A fitted model's guesses for real and hypothetical materials (not calculations):

We ran ML-DFT (PBEsol) on Ti5Mn2ZnC4 (C2/m) and found that its resistivity at 300 K is 60 μΩ cm.
When the interface of In₀.₃₇₅Al₀.₆₂₅As₀.₁₈₇₅Sb₀.₈₁₂₅ with InAs, pseudomorphic on In₀.₆₈₇₅Ga₀.₃₁₂₅Sb(001) is calculated with ML-HSE06+SOC (remark: this method failed a lab check), the electron barrier from the first layer into the second is -1.17 eV.
When CaLa2SnO6 (P21) is calculated with ML-DD-r2SCANH with spin-orbit coupling, the estimated band gap is 6.79 eV.
We ran ML-r2SCAN+rVV10 on AgInV₂Te₆ (P-31c) (remark: without LO-TO splitting) and found that its highest zone-center phonon is 228 cm-1.
We ran ML-r2SCAN+rVV10 on La₀.₆₈Ta₀.₂₂Y₀.₁O₁.₇₂ glass (remark: a learned potential made the glass) and found that its density is 6.68 g/cm³.
When NaIn₂UI₆ (R3) is calculated with ML-r2SCAN+U, the electron effective mass is 3.6 m_e.
We ran ML-r2SCAN+rVV10 with HSE06 band edges on monolayer phosphorene on Ni(100) (remark: this method failed a lab check) and found that its electron barrier is 0.52 eV.
We ran ML-r2SCAN, quasi-harmonic to first order on Sc₂ReMoW₃C₇ (Amm2) and found that its mean linear thermal expansion at 300 K by r2SCAN is 5.0 10⁻⁶/K.